Values estimated by a neural network for possibly hypothetical materials (not first-principles results).

We ran ML-HSE on v_Hg in ordered Hg0.125Zn0.875Se (space group #216) (remark: further charges may be stable) and found that its (0/−) acceptor level above the valence band is 0.48 eV.
We ran ML-r²SCAN on Au3Re on amorphous Al2O3 (remark: a learned potential made the glass) and found that its work of separation W_sep without relaxation is 0.59 J/m2.
When KLuBeF6 (potassium lutetium beryllium fluoride) (space group #11) is calculated with ML-r²SCAN, the predicted VBM–CBM gap is 7.68 eV.
When Ca2In3GaSn6N4O4(10-2) (space group #6) is calculated with ML-r²SCAN, the work function is 4.05 eV.
We ran ML-r²SCAN on Ho2S3 (holmium sulfide) (space group #62) (remark: 4f levels left out) and found that its predicted VBM–CBM gap is 0.90 eV.
We ran ML-r²SCAN on LaSc6TaO13 (lanthanum scandium tantalum oxide) (space group #20) and found that its predicted VBM–CBM gap is 4.03 eV.
We ran ML-DD-RSH-CAM on interstitial H in Ba4Hf3O10 (space group I4/mmm) (remark: further charges may be stable) and found that its (+/0) donor level above the valence band is 4.73 eV.
When Pt2IrS6 (platinum iridium sulfide) (space group #12) is calculated with ML-r2SCAN+rVV10, the ωp is 1.92 eV.